Rough figures, taken from calculations and perturbed at random

wurtzite GaN in P63mc, single Al atom replacing Ga as a nearest neighbour of F substituting for N; approximate HSE06; neutral complex dissociation energy -0.26 eV
monoclinic HfO2, N substituting for O next to one In atom in place of a host Hf atom; approximate HSE06; complex binding energy, In_Hf(-1) + N_O(+4) → In_Hf–N_O(+3) 1.95 eV
silicon, nearest-neighbor pair of a missing silicon atom and arsenic at a silicon site; approximate HSE06; binding energy (positive if they attract) (between neutral defects) 1.8 eV
HfZrO4 in Pc, vacant oxygen site beside an oxygen vacancy, an ordered alloy; approximate HSE06; binding energy of the neutral pair 0.54 eV